Learned estimates of DFT results:

## Fe1 Ga1 O1 Sr2 in P4/mmm, tetragonal
ML-r2SCAN+rVV10 results
predicted bandgap energy: 0.00 eV

## junction between Sr$_{x}$Pb$_{1-x}$ZrO$_{3}$ (x = 0.5) and Y$_{x}$Bi$_{1-x}$ScO$_{3}$ (x = 0.5) grown on SrTiO$_{3}$(001)
an ML model of a dielectric-dependent hybrid + SOC results
remark: this method failed a lab check
hole barrier from Sr$_{0.5}$Pb$_{0.5}$ZrO$_{3}$ into Y$_{0.5}$Bi$_{0.5}$ScO$_{3}$: 0.00 eV

## Zr-ended SrZrO$_{3}$(010) (orthorhombic perovskite type)–Ga(010) interface
ML-r2SCAN+rVV10 results
remark: this method failed a lab check
ideal work of separation: 0.93 J/m²

## F4 H12 Se8 in P$\bar{1}$, triclinic, neutral vacant hydrogen site (Va$_{\mathrm{H}}$), H-rich growth conditions
ML-r2SCAN+rVV10 results
defect formation energy: 0.93 eV

## MgCd2P2 in P-3m1, (20-21) surface
ML-r²SCAN results
specific surface energy: 0.58 J/m²

## CaSn4Te3 in I4/mcm, (110) surface
ML-r²SCAN results
specific surface energy: 0.25 J/m²

## amorphous Al51Ni25W24 oxide
ML-r²SCAN results
remark: a learned potential made the glass
static k value: 9.6

## Ir(001) on SrO-ended SrTiO3(001) (cubic perovskite structure)
ML-r2SCAN+rVV10 with HSE06 band edges results
φ$_{Bn}$: 1.02 eV

## Ba1 Pb1 Se2 in P2$_{1}$/c, monoclinic
ML-r2SCAN+rVV10 results
valence-band hole effective mass: 0.71 mₑ

## Ni4 Sc1 Se2 in P4$_{2}$/mnm, tetragonal, migration of the nickel vacancy, path: the easiest
ML-r2SCAN on a learned potential's paths results
activation energy for migration: 0.90 eV

## Ta$_{2}$O$_{5}$(111) (B-type pentoxide type)–Hf(0001) interface
ML-r2SCAN+rVV10 with HSE06 band edges results
φ$_{Bn}$: 0.55 eV

## Au6 Mn2 Pd3 Ti2 Zn1 in Cmmm, orthorhombic
ML-r²SCAN results
heat of formation: -0.42 eV/atom

## Ca4 Cu2 N4 Sr1 in P4/ncc, tetragonal, (102)-oriented surface
ML-r²SCAN results
specific surface energy: 0.92 J/m²

## monolayer GeSe on RuAl(110)
ML-r2SCAN+rVV10 results
unrelaxed work of adhesion: 3.11 J/m²

## cubic NaCl(100)/orthorhombic Si$_{2}$N$_{2}$O(110) interface, fit 2
ML-r2SCAN+rVV10 results
remark: this method failed a lab check
ideal work of separation: 0.82 J/m²

## cubic AcH$_{2}$(110)/rhombohedral Bi$_{2}$Te$_{3}$(0001) Schottky contact
ML-r2SCAN+rVV10 with HSE06 band edges results
remark: this method failed a lab check
φ$_{Bn}$: -0.80 eV

## RbGd2H2S2 in R-3m, (10-17) surface
ML-r²SCAN results
specific surface energy: 0.53 J/m²

## non-crystalline Ge$_{0.12}$Te$_{0.88}$
ML-HSE results
remark: a learned potential made the glass
predicted bandgap without tail states: 1.19 eV

## non-crystalline Si$_{0.77}$Ti$_{0.23}$O$_{2}$
ML-HSE results
remark: a learned potential made the glass
predicted bandgap energy with band tails included: 5.03 eV

## interface between ScB$_{12}$ and GaAs(100)
ML-r²SCAN results
interface energy per unit area: 1.58 J/m²

## interface between PtSi and 3C-SiC(100)
ML-r2SCAN with HSE06 band edges results
remark: this method failed a lab check
φ$_{Bn}$: 0.60 eV

## non-crystalline In$_{0.49}$Si$_{0.29}$Ge$_{0.22}$O$_{1.755}$
ML-r2SCAN+rVV10 results
remark: a learned potential made the glass
elastic modulus: 84 GPa

## Bi3 In5 in I4/mcm, tetragonal, (112)-oriented surface
ML-r2SCAN+rVV10 results
work function Φ: 4.12 eV

## Ag1 As2 Pa1 in P4/nmm, tetragonal, (102)-oriented surface
ML-RPBE results
RPBE adsorption energy of H: -0.22 eV